ML estimates for real and hypothetical materials (not first-principles results):

InGaP (In content 18.75%)/SiGe (Ge content 90.625%) on a (110) Si0.5625Ge0.4375 substrate / ML-HSE06 + spin-orbit coupling (remark: this method failed a lab check) / barrier height for holes going from In0.1875Ga0.8125P to Si0.09375Ge0.90625 -1.05 eV
AlAsSb (Sb content 50%)/SiGe (Ge content 75%) on a (110) GaAs substrate / ML-HSE06 + spin-orbit coupling (remark: this method failed a lab check) / barrier height for holes going from AlAs0.5Sb0.5 to Si0.25Ge0.75 -0.26 eV